None of the values below was calculated or measured; each is a machine-learned estimate of what the named method would yield. Some random noise has been added.

For one In atom in place of a host Si atom at the plane of contact between amorphous Si0.7Ge0.3O2 and Si(001) (remark: an idealized interface; a learned potential made the glass), we find the ML-predicted r2SCAN bulk-to-interface segregation energy to be -0.5 eV.
If ML-predicted HSE06 is used for the product of the Ag_i defect falling into the O vacancy in Hf0.5Zr0.5O2 in hafnia's polar orthorhombic form, with Hf and Zr in alternate (001) planes, the resulting neutral-pair binding energy (positive when the pair is more stable than its separate neutral parts) is 2.40 eV.
Using ML-predicted r2SCAN, we find that the interface segregation energy (referenced to the dopant inside the semiconductor, negative if the best interface site attracts it) for the Au interstitial at the interface of Ge(111) with an overlayer of Lu3Si5 (AlB2 type with ordered vacancies) (remark: an idealized interface) is -3.1 eV.
Applied to LaAlO3 (R-3c) with an extra Zr atom between lattice sites sitting right next to the Si-on-La substitution, ML-predicted HSE06 gives the pairing energy (isolated neutral defects minus neutral pair, positive if bound) as 7.2 eV.
Evaluating the segregation energy per dopant atom for an interstitial B atom at the buried interface of PtSi-covered Ge(111) (remark: an idealized interface) with ML-predicted r2SCAN gives about -2.8 eV.
Our ML-predicted r2SCAN estimate of the segregation energy (energy change on moving the dopant from inside the semiconductor to its most stable interface site) for an extra Cr atom between lattice sites at the plane of contact between amorphous Zr0.6Tm0.4O1.54N0.17 and Si(001) (remark: an idealized interface; a learned potential made the glass) is about -4.7 eV.
